Values estimated by a neural network for possibly hypothetical materials (not simulated directly).

With ML-DFT (r2SCAN), we obtain for Ti₃Nb₁₀Cr₂Rh₃F₂ [P6₃/mmc, No. 194] an interband ε2 (5 eV) of 11.5. With ML-DFT (r2SCAN), we obtain for YPt₈In₂ [C2/m, No. 12] a cohesive energy with spin-orbit coupling of 5.11 eV/atom.